Predictions of a model fitted to DFT for real and hypothetical materials (not first-principles results):

## monoclinic Bi3 S9 Sb5 Te3 in #11, (0 0 1) facet
ML-r2SCAN+rVV10 results
IP: 5.66 eV

## tetragonal As1 Cu1 S2 in #122, (1 1 0) facet
ML-r2SCAN+rVV10 results
IP: 5.15 eV

## monoclinic sodium bismuth oxide Na3BiO4 in #13, (1 0 -1) facet
ML-DFT (r2SCAN) results
IP: 5.43 eV

## triclinic Ge1 O8 Ru1 W2 in #2, (1 0 1) facet
ML-DFT (r2SCAN) results
IP: 5.26 eV

## Ba3ZrO5 in C2/c, (001) surface
ML-DFT (r2SCAN) results
IP: 3.43 eV

## monoclinic sodium thulium uranium sulfide Na2Tm2US6 in #12, (2 0 -1) facet
ML-DFT (r2SCAN) results
remark: 4f levels left out
IP: 3.96 eV

## tetragonal Bi2 Br1 O4 Sm1 in #123, (0 0 1) facet
ML-r2SCAN+rVV10 results
remark: 4f levels left out
IP: 7.00 eV

## tetragonal zinc zirconium nitride ZnZrN2 in #115, (1 1 2) facet
ML-DFT (r2SCAN) results
IP: 4.00 eV